Every entry in this file is a machine-learned estimate of what the listed functional would return, not a calculated or measured result. Some random noise has been added.

At the ML-estimated r2SCAN meta-GGA level, the minimum segregation energy (interface minus semiconductor interior, at the most favourable site) for the Nb interstitial placed at the Ni3Sn4-on-Si (111) interface (remark: an idealized interface) is -1.9 eV.
For one C atom in place of a host Si atom at the buried interface of amorphous Dy0.9Si0.1O1.55-covered SiGe (001) (remark: an idealized interface; a learned potential made the glass), the segregation energy per atom (most stable interface position minus a position inside the semiconductor) at the ML-estimated r2SCAN meta-GGA level of theory is -1.2 eV.
Checked the ML-estimated r2SCAN meta-GGA segregation energy for Be at a site normally held by Si sitting between the Au film and the Si (111) surface (remark: an idealized interface) and got -1.7 eV.
Evaluating the segregation energy (negative when the best interface site is more stable than a site inside the semiconductor) for interstitial B at the interface between Yb (fcc) and Ge (110) (remark: an idealized interface) with ML-estimated r2SCAN meta-GGA gives about -3.4 eV.
Next is an interstitial Na atom placed at the VGe2-on-Si (110) interface (remark: an idealized interface), where ML-estimated r2SCAN meta-GGA puts the segregation energy (energy change on moving the dopant from inside the semiconductor to its most stable interface site) at about -2.0 eV.
Entry for S on the Si sublattice at the interface between Pt3In and Si (001) (remark: an idealized interface): ML-estimated r2SCAN meta-GGA best-site segregation energy = about -2.2 eV.
The ML-estimated r2SCAN meta-GGA result for the minimum segregation energy (interface minus semiconductor interior, at the most favourable site) of a substitutional N atom at the buried interface of Hf5Ge3-covered SiGe (110) (remark: an idealized interface) is -4.9 eV.
Q: What is the ML-estimated r2SCAN meta-GGA segregation energy per dopant atom for substitutional B on the Ge site at the interface of Zr2Si on Ge (111) (remark: an idealized interface)? A: -1.1 eV.
With ML-estimated r2SCAN meta-GGA, the dopant segregation energy (best interface site relative to the semiconductor interior, negative if the interface is preferred) for one Mo atom in an interstitial position at the junction of Ta5B6 and Si (110) (remark: an idealized interface) is -1.5 eV.
Density functional theory with ML-estimated r2SCAN meta-GGA puts the interfacial segregation energy (energy at the preferred interface site, taking the semiconductor interior as zero) for Sc at an interstitial site at the interface of PtSi on SiGe (110) (remark: an idealized interface) at -3.1 eV.
The ML-estimated r2SCAN meta-GGA result for the best-site segregation energy of the Ru/Ge (110) interface with an extra Ti atom between lattice sites (remark: an idealized interface) is about -2.91 eV.
The ML-estimated r2SCAN meta-GGA number for the interface segregation energy (referenced to the dopant inside the semiconductor, negative if the best interface site attracts it) of Mg at a site normally held by Si sitting between the BeCu film and the SiGe (001) surface (remark: an idealized interface) is -1.5 eV.
